Note: every value here is a machine-learned estimate of the named method's result; none was calculated or measured. Some random noise has been added.

At the surrogate r2SCAN+rVV10 level, the relaxed separation work (lower of the values for leaving the impurity on the film or on the substrate) for a film of Pb(001) on X2 oxyorthosilicate-type Y2SiO5(001) with 1.25 ML of Cl at the interface (remark: this method failed a lab check: a work of adhesion's change between two substrates) is about 1.0 J/m2.
Turning to an interface holding O at 6.9 atoms per nm² between Pd(111) and BeAl2O4(100) (olivine structure) (remark: this method failed a lab check: a work of adhesion's change between two substrates), the surrogate r2SCAN+rVV10 work of separation after relaxation amounts to 1.48 J/m².
In the surrogate r2SCAN+rVV10 description of Ag(001) bonded to rutile-type MgF2(100) with an amount of Mn equivalent to 0.40 ML in between (remark: this method failed a lab check: a work of adhesion's change between two substrates), the relaxed interfacial work of separation is 0.5 J/m².
Entry for Au(001) on Al-ended Nb2AlC(0001) (211 MAX structure) with S at 1/3 monolayer coverage where the two meet (remark: this method has passed no lab check, and failed one on pairs that react): surrogate r2SCAN+rVV10 relaxed work of separation (cost per unit area of detaching the film, with the impurity on the more favourable face) = about 1.8 J/m2.
The short answer is that the surrogate r2SCAN+rVV10 relaxed work of separation for TiSi(001) (FeB structure) coated with Al3Sc(111), with C at 0.50 monolayer coverage at the boundary (remark: this method has passed no lab check, and failed one on pairs that react) is 2.0 J/m2.
Estimated relaxed separation energy per unit area for the interface between Ag(001) and SnO2(101) (rutile structure) containing 12.9 atoms/nm² of C (remark: not checked against measurements) (surrogate r2SCAN): 0.17 J/m².
The predicted relaxed work of separation for Pb(001) on β-YF3-type YF3(001) with 3.8 atoms of F per square nanometre trapped beneath the film (remark: this method failed a lab check: a work of adhesion's change between two substrates), using surrogate r2SCAN+rVV10, is about 1.0 J/m2.
The surrogate r2SCAN data give the relaxed work of adhesion for the TiAl(101)/Hf-ended orthorhombic perovskite-type SrHfO3(010) junction incorporating C at an areal density of 6.5 nm^-2 (remark: not checked against measurements) as 1.38 J/m2.
Based on surrogate r2SCAN+rVV10, the relaxed interfacial work of separation for B-ended aluminium diboride-type ScB2(0001) coated with CoAl(110), with 1.3e15 B atoms per square centimetre at the boundary (remark: this method has passed no lab check, and failed one on pairs that react) is estimated at 3.30 J/m².
For the Pt(001)/SiO2(101) (α-cristobalite structure) junction incorporating H at 1.42 monolayer coverage (remark: this method failed a lab check: a work of adhesion's change between two substrates), surrogate r2SCAN+rVV10 gives the relaxed work of separation (impurity left on the energetically preferred surface) as 0.5 J/m².
In this work, the relaxed separation energy per unit area for the Ag(001)/Si-ended V3Si(111) (A15 structure) interface after the addition of C at a coverage of 0.43 ML (remark: this method has passed no lab check, and failed one on pairs that react) at the surrogate r2SCAN+rVV10 level is about 1.8 J/m².
